compound & space group & system & method & remark & result \\
\hline
Tl(0001) on YF3(001) (β-YF3 structure) & - & - & ML-r2SCAN+rVV10 & this method failed a lab check & W_sep 0.4 J m-2 \\
orthorhombic TiAlAs2(100) surface & Pnnm, No. 58 & - & ML-r2SCAN & - & WF 4.6 eV \\
ZnCO3(10-14) covered by TaSi2(10-10) & - & - & ML-r2SCAN+rVV10 with HSE06 band edges & this method failed a lab check & electron injection barrier 2.0 eV \\
rhombohedral RbZn2(BO3)Cl2 & R32, No. 155 & germanium substituting for zinc (GeZn), in the growth environment that most promotes this defect & ML-r2SCAN with HSE06 band edges & further charges may be stable & ΔHf (EF = E_VBM + Eg/2) 1.1 eV \\
hexagonal Co3GaO6 & P6/mmm, No. 191 & - & ML-r2SCAN & - & bulk modulus B0 235 GPa \\
In0.1875Al0.8125N/Al0.3125Ga0.6875N heterojunction (substrate: GaN(10−10)) & - & - & ML-HSE06+SOC & this method failed a lab check & band offset CBM(Al0.3125Ga0.6875N) − CBM(In0.1875Al0.8125N) 0.0 eV \\
non-crystalline Ta6As20Se74 & - & - & ML-r2SCAN+rVV10 & a learned potential made the glass & formation energy -0.1 eV per atom \\
non-crystalline 59Ta2O5·31Lu2O3·10Al2O3 & - & - & ML-r2SCAN+rVV10 & a learned potential made the glass & elastic modulus 102 GPa \\
orthorhombic Sn4Ir3O14(111) surface & Cmmm, No. 65 & - & ML-RPBE & - & DFT (RPBE) adsorption energy for O* 2.2 eV \\
C2GeO6 & Pbcn & - & ML-r2SCAN & - & optical dielectric constant calculated with r2SCAN 3.0 \\
AuIrS2 & R-3m & - & ML-r2SCAN & - & low-frequency dielectric constant 11 \\
Ti7InAgTe14 & P-1 & - & ML-r2SCAN+rVV10 & - & E_form -0.7 eV per atom \\